Machine-learning estimates, not calculations

Task: estimate the ML-r2SCAN+rVV10 result for TaN(10-11) (P-62m) on a Nb3B2(110) (P4/mbm) substrate.
Answer: work of separation per unit area 4.21 J m-2

Task: estimate the ML-r2SCAN+rVV10 result for AlF3(10-14) (R-3c) on an In2Ge2O7(010) (C2/m) substrate.
Answer: work of separation per unit area 1.29 J m-2

Task: estimate the ML-r2SCAN+rVV10 result for LaYO3(110) (Pnma) on an InF3(01-12) (R-3c) substrate.
Answer: work of separation per unit area 1.81 J m-2

Task: estimate the ML-r2SCAN+rVV10 result for WTe2(001) (Pmn2_1) on a Zr2InN(0001) (P6_3/mmc) substrate.
Answer: work of separation per unit area 1.57 J m-2

Task: estimate the ML-r2SCAN+rVV10 result for Pm-3m RbGeI3(100) on P63/mmc MgMoN2(10-12).
Answer: work of separation per unit area 0.71 J m-2

Q: What does ML-r2SCAN+rVV10 give for Fe(110) deposited on O-terminated delafossite-type PtCoO2(01−11) (remark: this method has passed no lab check, and failed one on pairs that react)?
A: The interface separation energy is 3.21 J m-2.

Q: What does ML-r2SCAN+rVV10 give for VRh3(100) (Pm-3m) on a Pb(110) (Fm-3m) substrate?
A: The work of separation per unit area is 2.79 J m-2.

Q: What does ML-r2SCAN+rVV10 give for RbBr(100) (Fm-3m) on a CdZnTe2(100) (P-4m2) [zincblende (110)] substrate?
A: The work of separation per unit area is 0.19 J m-2.

Task: estimate the ML-r2SCAN+rVV10 result for NbIr(100) (P4/mmm) on a Mg2SiO4(101) (Pnma) substrate (remark: this method failed a lab check: work of separation).
Answer: work of separation per unit area 2.17 J m-2

Q: What does ML-r2SCAN+rVV10 give for ZrIr3(100) (Pm-3m) on a Pb2ZrTiO6(100) (I4mm) [perovskite (110)] substrate (remark: this method failed a lab check: work of separation)?
A: The work of separation per unit area is 2.54 J m-2.

Task: estimate the ML-r2SCAN+rVV10 result for Fm-3m Au(111) on I4/mmm RbAgO(101) (remark: this method failed a lab check: work of separation).
Answer: work of separation per unit area 0.57 J m-2

Q: What does ML-r2SCAN+rVV10 give for TaN(10-10) (P-6m2) on a Ti2C(110) (Fd-3m) substrate?
A: The work of separation per unit area is 3.14 J m-2.

Q: What does ML-r2SCAN+rVV10 give for Ti2GaC(10-10) (P6_3/mmc) on a ZrW2(110) (Fd-3m) substrate?
A: The work of separation per unit area is 3.75 J m-2.

Q: What does ML-r2SCAN+rVV10 give for Be(10-10) (P6_3/mmc) on a LaBi(100) (Fm-3m) substrate?
A: The work of separation per unit area is 1.41 J m-2.

Task: estimate the ML-r2SCAN+rVV10 result for Pm-3m HoMg(100) on P-3m1 CaI2(0001) (remark: this method failed a lab check: work of separation).
Answer: work of separation per unit area 0.43 J m-2

Q: What does ML-r2SCAN+rVV10 give for Cmcm HfGe2(021) on F-43m CdS(110) (remark: this method failed a lab check: work of separation)?
A: The work of separation per unit area is 0.65 J m-2.

Q: What does ML-r2SCAN+rVV10 give for Pd(111) deposited on B-terminated rhenium diboride-type ReB2(0001) (remark: this method has passed no lab check, and failed one on pairs that react)?
A: The interface separation energy is 3.48 J m-2.

Q: What does ML-r2SCAN+rVV10 give for R-3 ZnPtF6(01-12) on P3221 SiO2(01-11)?
A: The work of separation per unit area is 1.17 J m-2.

Q: What does ML-r2SCAN+rVV10 give for LuIr2(111) (Fd-3m) on a Ti(10-11) (P6_3/mmc) substrate?
A: The work of separation per unit area is 5.93 J m-2.

Q: What does ML-r2SCAN+rVV10 give for SrNbO3(101) (Pnma) on a CsF(100) (Fm-3m) substrate (remark: this method failed a lab check: work of separation)?
A: The work of separation per unit area is 1.61 J m-2.

Task: estimate the ML-r2SCAN+rVV10 result for Fd-3m ZrMo2(110) on P4/nmm BiOF(001) (remark: this method failed a lab check: work of separation).
Answer: work of separation per unit area 1.59 J m-2

Q: What does ML-r2SCAN+rVV10 give for Au(110) (Fm-3m) on an Ag2BaS2(10-11) (P-3m1) substrate (remark: this method failed a lab check: work of separation)?
A: The work of separation per unit area is 1.25 J m-2.

Q: What does ML-r2SCAN+rVV10 give for WB(001) (I4_1/amd) on a BaTiF6(11-20) (R-3m) substrate (remark: this method failed a lab check: work of separation)?
A: The work of separation per unit area is 0.54 J m-2.

Task: estimate the ML-r2SCAN+rVV10 result for YSe(100) (Fm-3m) on a BeSe(100) (F-43m) substrate (remark: this method failed a lab check: work of separation).
Answer: work of separation per unit area 0.71 J m-2

Task: estimate the ML-r2SCAN+rVV10 result for FeNi(101) (P4/mmm) on a Sc2C(10-10) (P-3m1) substrate.
Answer: work of separation per unit area 2.53 J m-2

Task: estimate the ML-r2SCAN+rVV10 result for Co2FeGa(111) (Fm-3m) on an Al(111) (Fm-3m) substrate.
Answer: work of separation per unit area 4.18 J m-2

Task: estimate the ML-r2SCAN+rVV10 result for GeS(001) (Pnma) on a ScNbO4(010) (P2/c) substrate.
Answer: work of separation per unit area 0.37 J m-2

Q: What does ML-r2SCAN+rVV10 give for Ti2C(110) (Fd-3m) on a LaOCl(001) (P4/nmm) substrate (remark: this method failed a lab check: work of separation)?
A: The work of separation per unit area is 0.85 J m-2.

Task: estimate the ML-r2SCAN+rVV10 result for Ca(111) (Fm-3m) on a TaB2(0001) (P6/mmm) substrate.
Answer: work of separation per unit area 2.9 J m-2

Task: estimate the ML-r2SCAN+rVV10 result for Cr5B3(101) (I4/mcm) on a NbRh3(110) (Pm-3m) substrate.
Answer: work of separation per unit area 5.23 J m-2

Task: estimate the ML-r2SCAN+rVV10 result for Cmc21 Bi2GeO5(110) on Pnnm RuP2(010).
Answer: work of separation per unit area 1.44 J m-2

Q: What does ML-r2SCAN+rVV10 give for Nb3S4(11-20) (P6_3/m) on a Ta2Se(001) (P4/nmm) substrate?
A: The work of separation per unit area is 0.46 J m-2.